Machine-learning estimates, not calculations

a R-3c InF<sub>3</sub>(0001)/P-3m1 MgBr<sub>2</sub>(0001) junction was studied in surrogate r2SCAN+rVV10, where its ideal work of separation (W<sub>sep</sub>) equals 0.2 J m⁻².